monoclinic TaNb3Sb2P6O29 in Cc by ML-r2SCAN => mass-specific isochoric heat capacity at 298 K 0.503 kJ/(kg K)
hexagonal Mg3SbN in P6_3/mmc by ML-r2SCAN+rVV10 => mass-specific isochoric heat capacity at 298 K 0.500 kJ/(kg K)
rhombohedral Mg9In2Ga4Se12S6 in R3 by ML-r2SCAN+rVV10 => mass-specific isochoric heat capacity at 298 K 0.405 kJ/(kg K)
monoclinic RuSSe in P2_1/c by ML-r2SCAN => mass-specific isochoric heat capacity at 298 K 0.309 kJ/(kg K)
monoclinic Sr2Na(PO4)2 in C2/m by ML-r2SCAN => mass-specific isochoric heat capacity at 298 K 0.599 kJ/(kg K)
trigonal Ni9CuSn2 in P-31m by ML-r2SCAN => mass-specific isochoric heat capacity at 298 K 0.337 kJ/(kg K)
cubic GeCO2 in Fm-3m by ML-r2SCAN => mass-specific isochoric heat capacity at 298 K 0.625 kJ/(kg K)
orthorhombic Mn7Zn8Cr14NiO44 in P2_12_12_1 by ML-r2SCAN+U => mass-specific isochoric heat capacity at 298 K 0.560 kJ/(kg K)
triclinic CsLiGa2Te2Se2 in P1 by ML-r2SCAN+rVV10 => mass-specific isochoric heat capacity at 298 K 0.271 kJ/(kg K)
tetragonal TiIr8 in I4/mmm by ML-r2SCAN => mass-specific isochoric heat capacity at 298 K 0.138 kJ/(kg K)
monoclinic LaGa7N8 in Cm by ML-r2SCAN => mass-specific isochoric heat capacity at 298 K 0.399 kJ/(kg K)
trigonal Sm2GeI2 in P-3m1 by ML-r2SCAN+rVV10 => mass-specific isochoric heat capacity at 298 K 0.189 kJ/(kg K)
monoclinic GaPSe in C2/m by ML-r2SCAN+rVV10 => mass-specific isochoric heat capacity at 298 K 0.377 kJ/(kg K)
Ti2In5 in P4/mbm by ML-r2SCAN => mass-specific isochoric heat capacity at 298 K 0.250 kJ/(kg K)
C26H20N2O8 in P-1 by ML-r2SCAN => mass-specific isochoric heat capacity at 298 K 1.05 kJ/(kg K)
hexagonal V3SnC2 in P6_3/mmc by ML-r2SCAN => mass-specific isochoric heat capacity at 298 K 0.391 kJ/(kg K)
orthorhombic ErCu4Pt in Pcc2 by ML-r2SCAN => mass-specific isochoric heat capacity at 298 K 0.230 kJ/(kg K)
orthorhombic CuPbF7 in Imma by ML-r2SCAN => mass-specific isochoric heat capacity at 298 K 0.467 kJ/(kg K)
orthorhombic Cs3RbMn4F12 in Amm2 by ML-r2SCAN+U+rVV10 => mass-specific isochoric heat capacity at 298 K 0.489 kJ/(kg K)
orthorhombic LiGd4SrO8 in Cmmm by ML-r2SCAN+U => mass-specific isochoric heat capacity at 298 K 0.351 kJ/(kg K)
orthorhombic Li3BeAlSi2O8 in P2_12_12 by ML-r2SCAN => mass-specific isochoric heat capacity at 298 K 0.96 kJ/(kg K)
monoclinic Pr2OSe2 in P2_1/c by ML-r2SCAN => mass-specific isochoric heat capacity at 298 K 0.256 kJ/(kg K)
rhombohedral Be5SeS4 in R3m by ML-r2SCAN+rVV10 => mass-specific isochoric heat capacity at 298 K 0.717 kJ/(kg K)
monoclinic BeTaBO5 in P2_1/c by ML-r2SCAN => mass-specific isochoric heat capacity at 298 K 0.419 kJ/(kg K)
monoclinic Sr2YBiSe5 in C2/m by ML-r2SCAN+rVV10 => mass-specific isochoric heat capacity at 298 K 0.251 kJ/(kg K)
orthorhombic Np15Sc5Cu3Bi13 in Aem2 by ML-r2SCAN+rVV10 => mass-specific isochoric heat capacity at 298 K 0.138 kJ/(kg K)
orthorhombic PbSnO2 in Pmmn by ML-r2SCAN => mass-specific isochoric heat capacity at 298 K 0.241 kJ/(kg K)
CsNiSb in P-1 by ML-r2SCAN+rVV10 => mass-specific isochoric heat capacity at 298 K 0.228 kJ/(kg K)
SrReH9 in P63/mmc by ML-r2SCAN => mass-specific isochoric heat capacity at 298 K 0.396 kJ/(kg K)
Y2MnScO6 in P21/c by ML-r2SCAN => mass-specific isochoric heat capacity at 298 K 0.523 kJ/(kg K)
Mg3Ga2Te6 in R3 by ML-r2SCAN+rVV10 => mass-specific isochoric heat capacity at 298 K 0.265 kJ/(kg K)
Ba5SeS4 in I4 by ML-r2SCAN+rVV10 => mass-specific isochoric heat capacity at 298 K 0.269 kJ/(kg K)